crystal	space group	case	functional	result
(11-1)-oriented C12H8Hg2Cl4N6 surface	#2	-	ML-r2SCAN+rVV10	estimated gap at face 2.01 eV
Ta4CN3	Fdd2	-	ML-DFT (r2SCAN)	resistivity times mean free path along best axis 12.3 ×10⁻¹⁶ Ω m²
ZnGa2Se4 (001)/t-ZrO2 (001) junction	-	-	ML-r2SCAN+rVV10 with HSE06 band edges	conduction offset (film less substrate) 0.11 eV
Nb-Pt-Zn compound NbPtZn	#194	-	ML-DFT (r2SCAN)	states at Fermi level with spin-orbit coupling 0.337 per eV per atom
Ti-Mo-Mn compound TiMoMn4	#216	-	ML-DFT (r2SCAN)	resistivity times mean free path 25.4 ×10⁻¹⁶ Ω m²
LaPdCu	P-6m2	-	ML-DFT (r2SCAN)	resistivity times mean free path 15.4 ×10⁻¹⁶ Ω m²
Sr-Rh-Mn-Sn compound SrRhMnSn2	#119	-	ML-DFT (r2SCAN)	interband ε2 (3 eV) 10.3
lanthanum lead oxide (La2PbO4)	#130	-	ML-DFT (r2SCAN)	hole density of states mass 4.5 m_e
La6TiAgP13O44	P21/c	-	ML-DFT (r2SCAN)	net magnetic moment 0.001 μB/atom
NaTlLa2I8	Cmcm	-	ML-r2SCAN shifted to the HSE06 gap	birefringence at 589 nm 0.076
neptunium rhenium boride (Np2Re3B6)	#15	-	ML-DFT (r2SCAN)	density 14.1 g/cm³
strontium mononitride	#189	-	ML-r2SCAN+rVV10	hole density of states mass 3.18 m_e
Zr2Pd2SbBi	#122	temperature: 300 K	ML-DFT (r2SCAN)	median speed (heat carriers) 2.23 km/s
ordered CdBr0.5Cl1.5	#6	-	ML-r2SCAN+rVV10	highest longitudinal phonon frequency at gamma 256 cm-1
C12H38B4N2O6	#2	-	ML-r2SCAN+rVV10	estimated least direct gap slope with log volume -1.78 eV
LaNiZn11	C2/m	-	ML-DFT (r2SCAN)	interband ε2 (2 eV) 27.2